At the ML-r2SCAN+rVV10 shifted to the HSE06 gap level, Fr2 I6 Na1 Sc1 in Fm-3m shows a direct absorption onset at α = 1 μm⁻¹ of 3.46 eV.
According to ML-DFT-r2SCAN, Y3Pd4Os4 in Immm has a ρλ product along the least favorable axis of 31.2 ×10⁻¹⁶ Ω m².
At the ML-DFT-r2SCAN level, F1 Na5 O16 Si4 Y4 in I-4 (temp. 300 K) shows a median mean free path of heat-carrying phonons of 10.2 nm.
At the ML-r2SCAN+U shifted to the HSE06 gap level, Mn1 O6 Sr2 Zr1 in P21/c shows a Δn (long-wavelength limit) of 0.0056.
According to ML-DFT-r2SCAN, Pt2FeIn in Fm-3m has a max. atomic moment of 3.36 Bohr magnetons.
At the ML-DFT-r2SCAN level, Ca1 Cu2 La1 Zn1 in I-4m2 shows a longitudinal speed of sound of 3.66 km s⁻¹.
At the ML-DFT-r2SCAN level, Ti2CrGe2 in P4/mbm shows a reflectance dip wavelength of 505 nm.
At the ML-r2SCAN+rVV10 level, Sr2CuZn2Sb3 in Cm shows a reflectance at a wavelength of 633 nm of 43.9 %.